Estimates for ideal, clean interfaces

Fd-3m C(100) on C2/c BiVO4(11-1) / estimated r2SCAN+rVV10 / work of separation per unit area: 1.06 J/m^2
orthorhombic lead zirconate (001)/tetragonal thorium oxyselenide (001) interface / estimated r2SCAN+rVV10 / work of separation per unit area: 0.77 J/m^2
ruthenium(0001) on top of sodium fluoride (001) (rock salt type) / estimated r2SCAN+rVV10 (remark: this method failed a lab check: a work of adhesion's change between two substrates) / interface separation energy: 0.46 J/m^2
fcc thorium(110)/tetragonal calcium hydride chloride (001) interface / estimated r2SCAN+rVV10 (remark: this method failed a lab check: work of separation) / work of separation per unit area: 0.33 J/m^2
cubic lithium telluride (111)/cubic lead telluride (111) interface / estimated r2SCAN+rVV10 / work of separation per unit area: 0.52 J/m^2
lithium(110) on top of dinickel boride (101) (CuAl2 type) / estimated r2SCAN+rVV10 (remark: this method has passed no lab check, and failed one on pairs that react) / interface separation energy: 2.72 J/m^2
CsCl-type NdHg(110)/tetragonal VNi3(101) interface / estimated r2SCAN+rVV10 / work of separation per unit area: 3.4 J/m^2
cubic LaRh2(100)/tetragonal Ir3Si(110) interface / estimated r2SCAN+rVV10 / work of separation per unit area: 4.94 J/m^2
tantalum nitride (10-11) (P-62m)/hexagonal tantalum diboride (10-11) interface / estimated r2SCAN+rVV10 / work of separation per unit area: 2.86 J/m^2
hexagonal niobium diselenide (0001)/A15 trichromium silicide (111) interface / estimated r2SCAN+rVV10 / work of separation per unit area: 2.31 J/m^2
hexagonal YCu5(0001)/hexagonal holmium(0001) interface / estimated r2SCAN+rVV10 / work of separation per unit area: 3.3 J/m^2
tetragonal Pt3Ge(101)/hexagonal Ta2GaC(0001) interface / estimated r2SCAN+rVV10 / work of separation per unit area: 5.37 J/m^2
hexagonal beryllium(0001)/bcc tantalum(110) interface / estimated r2SCAN+rVV10 / work of separation per unit area: 4.42 J/m^2
Fm-3m ZrB12(110) on I41md NbP(103) / estimated r2SCAN+rVV10 / work of separation per unit area: 2.7 J/m^2
Fm-3m Pb(111) on P63/mmc LiO(10-10) / estimated r2SCAN+rVV10 (remark: this method failed a lab check: work of separation) / work of separation per unit area: 0.43 J/m^2
P6322 Ni3N(0001) on R3m InSe(0001) / estimated r2SCAN+rVV10 (remark: this method failed a lab check: work of separation) / work of separation per unit area: 1.25 J/m^2